ML-r2SCAN predicts that Y$_{4}$TaN$_{5}$ [No. 12] has an intrinsic resistivity at 300 K of 33.6 μΩ cm.
ML-r2SCAN predicts that Nd$_{4}$Eu$_{3}$TiBe$_{2}$B$_{2}$O$_{10}$ [No. 148] has an intrinsic resistivity at 300 K of 81 μΩ cm.
ML-r2SCAN predicts that Tb$_{3}$Cu$_{4}$Sn$_{2}$Ru$_{2}$ [No. 187] has an intrinsic resistivity at 300 K of 56 μΩ cm.
ML-r2SCAN predicts that Pr [No. 225] has an intrinsic resistivity at 300 K of 35.7 μΩ cm.